| Formula | Theory | Remark | Electron barrier from the first layer into the second [eV] |
|---|---|---|---|
| interface of β-AlGaO3 with β-Al1.5In0.25Ga0.25O3 grown on β-Al1.25In0.25Ga0.5O3(001) | an ML model of a dielectric-dependent hybrid+SOC | this method failed a lab check | -0.06 |
| KNbO3/Sr0.5Pb0.5TiO3 on AgTaO3(001) | an ML model of a dielectric-dependent hybrid+SOC | this method failed a lab check | 0.67 |